Estimates for ideal, clean interfaces

ML-r²SCAN+rVV10 predicts that the MgMoN<sub>2</sub>(10-12) (P6<sub>3</sub>/mmc)/MgAl<sub>2</sub>O<sub>4</sub>(100) (Fd-3m) interface has a work of separation per unit area of 1.93 J m-2. ML-r²SCAN+rVV10 gives Fd-3m LaRh2(111) on Fd-3m HfW2(111) a work of separation per unit area of 5.06 J m-2. ML-r²SCAN+rVV10 predicts that the Ta<sub>2</sub>B(211) (I4/mcm)/NiS(11-20) (R3m) interface has a work of separation per unit area of 3.4 J m-2. ML-r²SCAN+rVV10 predicts that the Ta(110) (Im-3m)/NbP(103) (I4<sub>1</sub>md) interface has a work of separation per unit area of 4.46 J m-2. ML-r²SCAN+rVV10 gives I4/m Ti4O5(001) on Fm-3m Rh(100) a work of separation per unit area of 3.76 J m-2. ML-r²SCAN+rVV10 gives the Hf<sub>2</sub>S(10-12) (P6<sub>3</sub>/mmc)/Nb<sub>5</sub>B<sub>6</sub>(010) (Cmmm) interface a work of separation per unit area of 4.53 J m-2. ML-r²SCAN+rVV10 predicts that Fddd TiSi2(001) on Imma BaPbO3(001) (remark: this method failed a lab check: work of separation) has a work of separation per unit area of 3.71 J m-2. ML-r²SCAN+rVV10 predicts that the Pt(110) (Fm-3m)/SnF<sub>4</sub>(001) (I4/mmm) interface (remark: this method failed a lab check: work of separation) has a work of separation per unit area of 0.48 J m-2. ML-r²SCAN+rVV10 predicts that Hf(0001) on Al<sub>2</sub>O<sub>3</sub>(11−20) (corundum structure) (remark: this method failed a lab check: a work of adhesion's change between two substrates) has an interface separation energy of 2.3 J m-2. ML-r²SCAN+rVV10 gives Fm-3m InTe(110) on I4/mcm Nb5Si3(110) a work of separation per unit area of 2.51 J m-2. ML-r²SCAN+rVV10 gives the Tm(0001) (P6<sub>3</sub>/mmc)/Nb<sub>2</sub>AlC(10-10) (P6<sub>3</sub>/mmc) interface a work of separation per unit area of 2.83 J m-2. ML-r²SCAN+rVV10 predicts that Ca(111) on Ni2Si(101) (Co2Si structure) (remark: this method has passed no lab check, and failed one on pairs that react) has an interface separation energy of 2.55 J m-2. ML-r²SCAN+rVV10 predicts that the Fe<sub>4</sub>N(100) (Pm-3m)/IrO<sub>2</sub>(100) (P4<sub>2</sub>/mnm) interface has a work of separation per unit area of 4.85 J m-2. ML-r²SCAN+rVV10 gives P63/mmc RhTe(10-10) on Ibam Ba2ZnAs2(010) (remark: this method failed a lab check: work of separation) a work of separation per unit area of 0.63 J m-2. ML-r²SCAN+rVV10 gives the Zr<sub>3</sub>Si(110) (P4<sub>2</sub>/n)/YIr<sub>2</sub>(110) (Fd-3m) interface a work of separation per unit area of 4.88 J m-2. ML-r²SCAN+rVV10 gives the TiRe(100) (Pm-3m)/Tm(10-11) (P6<sub>3</sub>/mmc) interface a work of separation per unit area of 4.02 J m-2.